ML-r2SCAN+rVV10 gives CsLuTe₂ in No. 166 a gap slope with pressure of -84 meV/GPa.

ML-r2SCAN+rVV10 predicts that CaNa₂SiSe₃S in No. 8 has a gap slope with pressure of 5 meV/GPa.

ML-r2SCAN+rVV10 predicts that Cd₂TeBrNO₄ in No. 63 has a gap slope with pressure of -26 meV/GPa.

ML-r2SCAN gives HfSnO₄ in No. 88 a gap slope with pressure of 35 meV/GPa.

ML-r2SCAN+rVV10 gives Hg₃P₄ in No. 43 a gap slope with pressure of -22 meV/GPa.

ML-r2SCAN+U predicts that CsNiCl₃ in No. 194 has a gap slope with pressure of -28 meV/GPa.

ML-r2SCAN gives La₂Si₂Ni₄O₁₁ in No. 31 a gap slope with pressure of -7 meV/GPa.

ML-r2SCAN predicts that Zn₃Lu₂O₆ in No. 139 has a gap slope with pressure of 10 meV/GPa.

ML-r2SCAN predicts that Ge₂MoN₄ in No. 11 has a gap slope with pressure of -2 meV/GPa.

ML-r2SCAN gives RaLuMg₂Al₉O₁₈ in No. 12 a gap slope with pressure of 46 meV/GPa.

ML-r2SCAN+rVV10 gives Ir₁₂H₁₂Cu₂Br₂O₁₀ in No. 2 a gap slope with pressure of 2 meV/GPa.

ML-r2SCAN+U predicts that ZnGa₄F₁₂ in No. 217 has a gap slope with pressure of 9 meV/GPa.

ML-r2SCAN+U predicts that Zn₂GaO₂(BO₃) in No. 6 has a gap slope with pressure of 29 meV/GPa.

ML-r2SCAN predicts that YInS₃ in No. 167 has a gap slope with pressure of 30 meV/GPa.

ML-r2SCAN+U gives Mg₂Nb₂O₇ in No. 12 a gap slope with pressure of 1 meV/GPa.

ML-r2SCAN+rVV10 predicts that Ba₅CaS₆ in No. 12 has a gap slope with pressure of -39 meV/GPa.